Approximate values from a learned model for known or invented materials (not simulated directly):

compound, theory, remark, result
Li2CN2(101) grown on TbN(100), ML-r2SCAN+rVV10 with HSE06 band edges, 4f levels left out, valence band offset Ev(Li2CN2) − Ev(TbN) -1.96 eV
P63/m Si3N4(0001) on F-43m ZnTe(110), ML-r2SCAN+rVV10 with HSE06 band edges, -, valence band offset Ev(Si3N4) − Ev(ZnTe) -0.88 eV
"SnTe(110) grown on LaSeF(10-12), fit 2", ML-r2SCAN+rVV10 with HSE06 band edges, -, valence band offset Ev(SnTe) − Ev(LaSeF) 1.87 eV
P42/mnm ZnF2(100) on F-43m BeS(110), ML-r2SCAN+rVV10 with HSE06 band edges, -, valence band offset Ev(ZnF2) − Ev(BeS) -3.57 eV
KYS2(0001) grown on rhombohedral InSe(0001), ML-r2SCAN+rVV10 with HSE06 band edges, -, valence band offset Ev(KYS2) − Ev(InSe) 1.19 eV
GaSb(110) grown on SiC2N4(100), ML-r2SCAN+rVV10 with HSE06 band edges, -, valence band offset Ev(GaSb) − Ev(SiC2N4) 2.31 eV
Pnma SrV2O6(100) on F-43m ZnS(110), ML-r2SCAN+rVV10 with HSE06 band edges, -, valence band offset Ev(SrV2O6) − Ev(ZnS) -3.42 eV
K2O(110) grown on tetragonal BaTiO3(110), ML-r2SCAN+rVV10 with HSE06 band edges, -, valence band offset Ev(K2O) − Ev(BaTiO3) 1.65 eV
SnSe2(0001) grown on SrZnF4(112), ML-r2SCAN+rVV10 with HSE06 band edges, -, valence band offset Ev(SnSe2) − Ev(SrZnF4) 3.35 eV
MgAl2O4(110) grown on AlP(110), ML-r2SCAN+rVV10 with HSE06 band edges, -, valence band offset Ev(MgAl2O4) − Ev(AlP) -3.19 eV
"hexagonal BN(0001) grown on LaGaO3(110), fit 3", ML-r2SCAN+rVV10 with HSE06 band edges, -, valence band offset Ev(BN) − Ev(LaGaO3) 0.77 eV
"P42/nmc HfO2(001) on P63mc MgTe(10-10), fit 2", ML-r2SCAN+rVV10 with HSE06 band edges, -, valence band offset Ev(HfO2) − Ev(MgTe) -3.42 eV